Estimated by a model fitted to DFT

Task: estimate the ML-estimated r2SCAN result for migration of the Si interstitial in zinc-blende GaSb (q=-2).
Answer: migration barrier 0.8 eV

Q: What does surrogate r2SCAN give for diffusion of the In_Zn-V_Zn complex in wurtzite ZnO (q=-1)?
A: The migration barrier is 1.18 eV.